Machine-learning estimates, not calculations

Q: What does ML-predicted r2SCAN+rVV10 give for Ta₂Ni(110) grown on Ni(100)?
A: The work of interfacial separation is 5.5 J/m2.

Q: What does ML-predicted r2SCAN+rVV10 give for thortveitite-type Sc₂Si₂O₇(110) with a Pb(001) overlayer (remark: this method failed a lab check: a work of adhesion's change between two substrates)?
A: The work of separation (WoS) is 0.34 J/m2.